Surrogate-model predictions

## 3C-SiC in F-43m, one K atom in place of a host Si atom and Ge occupying one Si site side by side
surrogate HSE06 results
binding energy (positive if they attract) (Ge_Si(0) + K_Si(+1) → Ge_Si–K_Si(+1)): 0.03 eV

## HfO2 in Pca21, one Nb atom in place of a host Hf atom and a single C atom replacing O on neighbouring sites
ML-estimated HSE06 results
binding energy (positive if they attract) (C_O(+2) + Nb_Hf(+1) → C_O–Nb_Hf(+3)): 0.79 eV